## amorphous Si50Mg27Y23 oxynitride with 20% N
ML-r2SCAN results
remark: a learned potential made the glass
per-atom formation energy: -2.74 eV/atom